formula  symmetry  case  theory  remark  result
tetragonal calcium copper germanide CaCu6Ge2  P4/mmm, tetragonal  -  ML-r2SCAN+rVV10  -  bulk modulus 110 GPa
Zr3Cd2N  P4132  -  ML-r²SCAN  -  bulk modulus 127 GPa
rhombohedral Ta8GePb3O25  R-3, rhombohedral  interchange of one Pb atom and one Ge atom, charge: 0  ML-r²SCAN  -  energy required to interchange two atoms on nearby lattice sites 2.87 eV
ZrPd3Sb  P-3m1  (10-12) surface  an ML model of the study of adsorption in HSE06 (starting from r2SCAN's structures)  -  HSE06 ΔE_ads(C) 2.99 eV
I41md TaP(001) on F-43m BeTe(110)  -  -  ML-r2SCAN+rVV10 with HSE06 band edges  this method failed a lab check  φBn 1.39 eV
42.6GeO2–28.7SnO2–22.3ZnO–6.4Al2O3 glass (mol%)  -  -  ML-r2SCAN+rVV10  a learned potential made the glass  E-modulus 96 GPa
HfNiGe  Pnma  (100) surface  ML-r²SCAN  -  electron work function 3.34 eV
Cs3Sr3AgPbBr12  Cc  -  ML-r2SCAN+rVV10  -  bulk modulus 19.7 GPa
rhombohedral Gd2Y2O4TeF2  R-3m, rhombohedral  -  ML-r²SCAN  -  formation enthalpy -3.67 eV atom⁻¹
hexagonal lanthanum vanadium carbide La5V3C  P63/mcm, hexagonal  -  ML-r²SCAN  without LO-TO splitting  ω_max(Γ) 397 cm-1
amorphous Ge45Si4Se26S25  -  -  ML-HSE  a learned potential made the glass  estimated bandgap without tail states 2.00 eV
Nb4CN2  C2/m  -  ML-r²SCAN  -  estimated band gap Eg 0.00 eV
monoclinic ruthenium niobium carbide Ru5NbC3  C2/m, monoclinic  -  ML-r²SCAN  -  bulk modulus 300 GPa
MoTl on amorphous Al2O3  -  -  ML-r²SCAN  a learned potential made the glass  work of separation W_sep without relaxation 0.43 J m⁻²
GaAl2CON  P63mc  (21-30) surface  ML-r²SCAN  -  surface energy σ 2.23 J m⁻²
triclinic CdAg2GeSeS3  P1, triclinic  -  ML-r²SCAN  -  bulk modulus 52 GPa